Estimated by a model fitted to DFT

1. monoclinic HfO2 (space group P21/c), As on Hf's site next to interstitial Be: ML-HSE06 binding energy of the complex for Fermi level in the middle of the gap (positive = bound) 0.65 eV
2. zinc blende silicon carbide, complex formed by a substitutional S impurity at the C site and a substitutional Mg impurity at the C site: ML-HSE06 binding energy of the complex for Mg$_{\mathrm{C}}$′ + S$_{\mathrm{C}}^{••}$ -> (Mg$_{\mathrm{C}}$–S$_{\mathrm{C}}$)$^{•}$ (positive = bound) 1.06 eV